Machine-learning estimates, not calculations

[ML-estimated r2SCAN+rVV10] RbBr(100)/TlInTe₂(110) interface: work of separation per unit area = 0.21 J/m²